hexagonal Ti2AlN(10-10) on a tetragonal Ag4SiO4(101) substrate was studied in ML-r2SCAN+rVV10 (remark: this method failed a lab check), where its work of separation equals 2.82 J m⁻².
Within ML-r2SCAN, IrMn2Se4 (P4122) is found to have a hole mass of 1.90 m0.
the Zn3Zr5Mo2(001) surface (Cmcm) was studied in ML-RPBE, where its C adsorption energy (RPBE) equals 0.86 eV.
glassy ZrHfTiAlOx (Zr:Hf:Ti:Al = 45:40:10:5) was studied in ML-r2SCAN+rVV10 (remark: a learned potential made the glass), where its gravimetric density equals 6.90 g/cm³.